Formula & Method & Interfacial energy [J/m²] \\
\hline
Si(001) covered by TiCu$_{2}$Al & ML-r2SCAN & 1.0 \\
AlAs(110) covered by Fe$_{3}$Pt & ML-r2SCAN & 1.8 \\
4H-SiC(0001) covered by PtTe & ML-r2SCAN & 0.8 \\
O-terminated diamond(111) covered by YCu$_{2}$ & ML-r2SCAN & -4.9 \\
GaSb(001) covered by YGa & ML-r2SCAN & -0.2 \\
Ga$_{2}$AsP(001) covered by Ga & ML-r2SCAN & 0.6 \\
YSi on AlN(0001) & ML-r2SCAN & 1.8 \\
O-terminated diamond(001) covered by ZrNi$_{2}$Ga & ML-r2SCAN & -3.9 \\
O-terminated diamond(110) covered by Ta$_{2}$AlC & ML-r2SCAN & -3.2 \\
GaN(10$\bar{1}$0) covered by TiH$_{2}$ & ML-r2SCAN & 0.3 \\
GaN(0001) covered by ScAg$_{4}$ & ML-r2SCAN & 0.8 \\
O-terminated diamond(001) covered by MgGa$_{2}$ & ML-r2SCAN & -3.8 \\
ZnSe(110) covered by IrSi & ML-r2SCAN & 1.7 \\
InGaAs$_{2}$(001) covered by ScB$_{12}$ & ML-r2SCAN & 1.5 \\
GaN(000$\bar{1}$) covered by HfRh & ML-r2SCAN & 0.5 \\
InP(001) covered by Pt$_{2}$Sn$_{3}$ & ML-r2SCAN & 0.8 \\
InGaAs$_{2}$(001) covered by BaSi & ML-r2SCAN & -0.8 \\
V3Pt on Ge(111) & ML-r2SCAN & 0.8 \\
β-Ga$_{2}$O$_{3}$(001) covered by NiSi & ML-r2SCAN & 0.9 \\
InGaAs$_{2}$(001) covered by ErS & ML-r2SCAN & 0.1 \\
Ge(110) covered by Fe$_{3}$Si & ML-r2SCAN & 2.0 \\
Nb3Ga on BeTe(001) & ML-r2SCAN & 0.8 \\
Ga$_{2}$AsP(110) covered by VNi$_{2}$Ga & ML-r2SCAN & 0.8 \\
InGaP$_{2}$(001) covered by MoNi$_{3}$ & ML-r2SCAN & 0.2 \\
YZn3 on H-terminated diamond(111) & ML-r2SCAN & 0.1 \\
GaAs(110) covered by VH$_{2}$ & ML-r2SCAN & 1.2 \\
Mg3La on BAs(001) & ML-r2SCAN & -0.7 \\
MoIr on GaP(110) & ML-r2SCAN & 1.1 \\
Zr2Si on O-terminated diamond(001) & ML-r2SCAN & -4.7 \\
IrO2 on AlN(0001) & ML-r2SCAN & -4.1 \\
AlGaAs$_{2}$(110) covered by ZrOs & ML-r2SCAN & 0.7 \\
Ga$_{2}$AsSb(110) covered by ScGa$_{2}$ & ML-r2SCAN & 0.6 \\